Surrogate-model predictions

Calculations on a cubic FeNi3 (110)/orthorhombic InS (100) stack with estimated r²SCAN+rVV10 (remark: this method failed a lab check: work of separation) yield a work of separation W_sep of 2.3 J/m².
Calculations on I4/mcm Fe2B(001) on C2/c SnNb2O6(11-1) with estimated r²SCAN+rVV10 (remark: this method failed a lab check: work of separation) yield a work of separation W_sep of 1.3 J/m².
With estimated r²SCAN+rVV10, we obtain for a hexagonal Mg (0001)/hexagonal Pd2Si (0001) stack a work of separation W_sep of 2.65 J/m².
With estimated r²SCAN+rVV10, we obtain for an orthorhombic NbB (010)/orthorhombic Ta5B6 (111) stack a work of separation W_sep of 5.45 J/m².
Calculations on an orthorhombic Zr2Se (010)/rhombohedral RbSmS2 (0001) stack with estimated r²SCAN+rVV10 (remark: this method failed a lab check: work of separation) yield a work of separation W_sep of 0.3 J/m².
Calculations on Pm-3m YAg(111) on P63/m AcCl3(10-10) with estimated r²SCAN+rVV10 (remark: this method failed a lab check: work of separation) yield a work of separation W_sep of 0.61 J/m².
With estimated r²SCAN+rVV10, we obtain for a trigonal NiTe2 (0001)/cubic YZn (111) stack a work of separation W_sep of 2.33 J/m².
With estimated r²SCAN+rVV10, we obtain for a tetragonal PdHg (101)/orthorhombic HfSi2 (021) stack a work of separation W_sep of 2.32 J/m².
With estimated r²SCAN+rVV10, we obtain for a rhombohedral MoS2 (0001)/γ-AgI (100) stack a work of separation W_sep of 0.26 J/m².
With estimated r²SCAN+rVV10, we obtain for a cubic TbHg (110)/tetragonal BaWO4 (101) stack (remark: this method failed a lab check: work of separation) a work of separation W_sep of 0.93 J/m².
With estimated r²SCAN+rVV10, we obtain for a rocksaline MgMoN2 (0001)/tetragonal CaMoO4 (112) stack a work of separation W_sep of 1.5 J/m².
With estimated r²SCAN+rVV10, we obtain for Sb (0001)/BeAl2O4 (101) (remark: this method failed a lab check: a work of adhesion's change between two substrates) a work of separation W_sep of 0.39 J/m².
With estimated r²SCAN+rVV10, we obtain for a scheelite-type CaZnF4 (101)/orthorhombic YCuS2 (100) stack a work of separation W_sep of 1.18 J/m².
Calculations on a 413 MAX phase AlTi4N3 (0001)/cubic LaMg (100) stack with estimated r²SCAN+rVV10 yield a work of separation W_sep of 2.39 J/m².
Calculations on a hexagonal NdGa2 (0001)/hexagonal Ti2AlC (0001) stack with estimated r²SCAN+rVV10 yield a work of separation W_sep of 3.72 J/m².
With estimated r²SCAN+rVV10, we obtain for a TaN (10-10) (P-6m2)/CsCl-type YbPd (110) stack a work of separation W_sep of 1.97 J/m².
With estimated r²SCAN+rVV10, we obtain for P42/nmc Nb4O5(100) on Fm-3m SrTe(100) (remark: this method failed a lab check: work of separation) a work of separation W_sep of 1.14 J/m².
With estimated r²SCAN+rVV10, we obtain for a cubic AcH2 (110)/monoclinic Al2O3 (100) stack (remark: this method failed a lab check: work of separation) a work of separation W_sep of 0.8 J/m².
Calculations on a C15 ZrW2 (111)/CsCl-type TlCl (110) stack with estimated r²SCAN+rVV10 (remark: this method failed a lab check: work of separation) yield a work of separation W_sep of 1.58 J/m².
With estimated r²SCAN+rVV10, we obtain for Fm-3m Ir2P(100) on Pm-3m NdCd(111) a work of separation W_sep of 4.24 J/m².
Calculations on Fm-3m LiH(100) on Pnma SrZrO3(001) with estimated r²SCAN+rVV10 yield a work of separation W_sep of 0.71 J/m².
With estimated r²SCAN+rVV10, we obtain for a c-BN (111)B/rhombohedral NdAlO3 (0001) stack a work of separation W_sep of 2.68 J/m².
With estimated r²SCAN+rVV10, we obtain for a fcc Cu (100)/tetragonal CuAl2 (110) stack a work of separation W_sep of 3.04 J/m².
With estimated r²SCAN+rVV10, we obtain for a cubic CoSi (111)/CsCl-type TmTl (111) stack a work of separation W_sep of 3.14 J/m².